Estimated by a model fitted to DFT

Calculations on a nearest-neighbor pair of a Ni atom at an interstitial site and a F interstitial in 4H-SiC with ML-estimated HSE06 (remark: shallow levels aren't counted) yield a transition level above valence band (+2/+1) of 0.26 eV.
With ML-HSE06, we obtain for the V_O-N_i pair in monoclinic HfO2 (remark: shallow levels aren't counted) a E(-1/-3) − E_VBM of 5.23 eV.
Calculations on the vanadium interstitial next to an I substitutional on O in alpha-alumina (R-3c) with surrogate hybrid DFT (HSE06) yield an association energy for (I_O-vanadium_i) (q = +1) formed from I_O (q = +1) + vanadium_i (q = 0) (positive means attraction) of 0.66 eV.
With ML-predicted r2SCAN, we obtain for the +2 state of interstitial Fe in tetragonal ZrO2 a migration barrier of 2.18 eV.